formula, space group, system, theory, remark, result
monolayer PdSe2/Au(111), -, -, ML-r2SCAN+rVV10, -, unrelaxed work of adhesion 0.83 J/m^2
InAlO3, #194, vanadium at the indium position, ML-DD-RSH-CAM, further charges may be stable, trap level E_t − E_v (0/+1) 2.38 eV
Sr2Nb2TeO10, #61, -, ML-r²SCAN, without LO-TO splitting, highest optical phonon frequency at Γ 864 cm⁻¹
KLa2, #194, (0001) face, ML-r²SCAN, -, surface energy γ 0.31 J/m^2
"non-crystalline Co-Ni-C (12 at.% Ni and 4 at.% C, balance Co)", -, -, ML-r²SCAN, a learned potential made the glass, formation energy 0.15 eV per atom
Mg2NF(001) grown on HfMo2(110), -, -, ML-r2SCAN+rVV10, this method failed a lab check, interface separation energy 2.17 J/m^2
B6H6Cl2O3, #15, -, ML-r2SCAN+rVV10, -, effective mass of electrons 3.1 m0
FrGe2N3, #36, -, ML-r²SCAN, without LO-TO splitting, highest optical phonon frequency at Γ 883 cm⁻¹
Pt2HgBi, #187, (0001) face, ML-RPBE, -, adsorption energy of atomic hydrogen at the GGA-RPBE level -0.23 eV
HfCoAgBiAs2, #216, -, ML-HSE, -, predicted energy band gap 0.00 eV
"glassy S-Ge-Si-Se (32 at.% Ge, 18 at.% Si and 17 at.% Se, balance S)", -, -, ML-r2SCAN+D3, a learned potential made the glass, formation energy -0.26 eV per atom
"glassy SiMgON (24.3 at.% Si, 19.1 at.% Mg, 34.5 at.% O and 22.1 at.% N)", -, -, ML-r²SCAN, a learned potential made the glass, static dielectric constant 8.6